Estimates, from a fitted model

# ML-estimated bulk modulus [GPa]; ML-estimated melting temperature [K]
PtSi2 [Pa-3, no. 205] = 180, 1463
K3GaSnO5 = 62, 1459
Zn2Br = 29.1, 715
CeIn5Mo [P4/mmm, no. 123] = 76, 1352
CeRhTl2 = 77, 1245
ZnO6 = 26.7, 491
NbCuO2 = 151, 1632
YAu4 = 124, 1475
ordered K1.5Rb0.5Te = 13.6, 1071
Mg0.88Fe0.12O = 163, 2226
Mn2SnC10Cl2S10 = 14.6, 698
BiTlO2 = 27.7, 960
TaAsO4 = 75, 1287
SrNd2Te4 = 41.0, 1638
Gd2S7Sn2 = 72, 1392
K3GaSe3 = 19.2, 998